Neural-network predictions for materials that may not exist:

| compound | space group | method | plasma frequency [eV] |
|---|---|---|---|
| Sc3PdS | Cmcm | ML-r2SCAN | 2.56 |
| intermetallic NdMg5Bi4 | P-3m1, no. 164 | ML-r2SCAN | 2.34 |
| Y2MoRh3 | P4/mmm | ML-r2SCAN | 4.22 |
| Pd6Ag3Se4S8 | Pbam, no. 55 | ML-r2SCAN | 1.72 |
| nickel manganese sulfide (NiMn2S4) | Imma, no. 74 | ML-r2SCAN | 2.06 |
| intermetallic Tl6PdPt | R-3, no. 148 | ML-r2SCAN | 4.33 |
| intermetallic Gd2Os3Al | P6_3/mmc, no. 194 | ML-r2SCAN | 3.12 |
| Rh4Ni3CoNb2Ti6 | P3m1, no. 156 | ML-r2SCAN | 2.31 |